Predictions of a model fitted to DFT (not first-principles results).

Formula; Space group; Case; Theory; Remark; Result
Na2BaSi2O6; P21; Y on Na's site, in the growth that favours it most; ML-r2SCAN with HSE06 band edges; further charges may be stable; formation energy with Fermi level in mid gap -0.26 eV
Pu6C3S2N; P21/c; -; ML-DFT-r2SCAN; -; predicted band gap 0.00 eV
rhombohedral HfZrRh2Sb2; R3m; Sb vacancy (VSb); ML-DFT-HSE06; further charges may be stable; transition level above valence band (+1/0) 0.55 eV
trigonal C5H4CuO4; P-31m; -; ML-DFT-HSE06; -; predicted band gap 3.75 eV
TaTi2InN; P4/mmm; -; ML-DFT-r2SCAN; -; predicted band gap 0.00 eV
Zr; P63/mmc; dilute Mg solute; ML-DFT-r2SCAN; -; heat of solution from its element 0.23 eV
film of Cr3Ag on amorphous SiO2; -; -; ML-DFT-r2SCAN; "a learned potential made the glass; this method failed a lab check"; effective work function 3.90 eV
orthorhombic LiAu5; Cmmm; -; ML-DFT-r2SCAN; -; formation energy -0.22 eV/atom
Zn (0001) on BaWO4 (101) (scheelite structure); -; -; ML-r2SCAN+rVV10 with HSE06 band edges; -; electron barrier 2.54 eV
cubic GaZr3; Pm-3m; -; ML-DFT-r2SCAN; -; shear modulus 52 GPa
β-(In0.25Ga0.75)2O3/β-(Al0.375Ga0.625)2O3 interface, coherently strained to (001)-oriented β-Al0.5Ga1.5O3; -; -; an ML model of a dielectric-dependent hybrid + SOC; this method failed a lab check; hole barrier from the first layer into the second 0.24 eV
SiO2/HfO2 (amorphous, oxide dipole layer with La/Nb = 50/50); -; -; ML-DFT-r2SCAN; "a learned potential made the glass; this method failed a lab check; the HfO2 is largely crystalline"; threshold shift -0.374 V
monoclinic MgCoF5; C2/c; -; ML-r2SCAN+U; -; hole mass 10.1 m_e
hexagonal MoTe2 (0001) on top of rhombohedral GeTe (11-20); -; -; ML-r2SCAN+rVV10 with HSE06 band edges; -; valence offset (film less substrate) -0.42 eV
Pd(Sb) alloy at 800 K; -; -; ML-DFT-r2SCAN; -; free energy of segregation to grain boundaries -0.34 eV
monoclinic Np2Ta3Ni3BiO18; C2/c; -; ML-DFT-HSE06; -; electronic permittivity 5.17
CoSb2S2O4F12; P-1; (001) surface, from the bulk band edges; ML-DFT-HSE06; -; ionization energy 9.23 eV
monoclinic CNH; Cm; -; ML-r2SCAN+rVV10; -; formation energy 0.03 eV/atom
orthorhombic PbLa4SnS8; Pmm2; -; ML-DFT-r2SCAN; -; hole mass 1.02 m_e
rhombohedral ordered Ba0.2Ca0.8O; R-3m; (0001) surface plane, from the bulk band edges; ML-DFT-HSE06; -; ionization energy 2.73 eV
film of Co3Bi on amorphous HfSiO4, interfacial oxygen 4.5 nm⁻²; -; -; ML-DFT-r2SCAN; "a learned potential made the glass; this method failed a lab check"; effective work function 4.94 eV
rhombohedral Ca3Gd2Nb2O11; R-3m; (01-12) surface plane, from the bulk band edges; ML-DFT-r2SCAN; -; ionization energy 5.17 eV
monoclinic MgSb2Se4; C2/m; -; ML-r2SCAN and r2SCAN+rVV10; -; static dielectric constant 23.9
InGaN (In fraction 0.125)/MgZnO (Mg fraction 0.1875) interface, coherently strained to (10−10)-oriented GaN; -; -; ML-HSE06 + SOC; this method failed a lab check; electron barrier from the first layer into the second 0.20 eV